Learned estimates of DFT results for real and hypothetical materials.

With ML-r²SCAN+rVV10, we obtain for K9Rb3ScGa3Sb8 [P1] (300 K) an isotopically pure lattice thermal conductivity of 0.37 W m⁻¹ K⁻¹.
With ML-DFT-r2SCAN, we obtain for HfNiGeSb [P21/m] an electrical resistivity at 300 K of 29.7 uOhm cm.
With ML-DFT-PBEsol, we obtain for Ni3Sn2Bi [P-62m] an electrical resistivity at 300 K of 10.3 uOhm cm.
Calculations on BaSr3CdTe5 [P-1] with ML-r²SCAN+rVV10 yield a G-modulus of 17.9 GPa.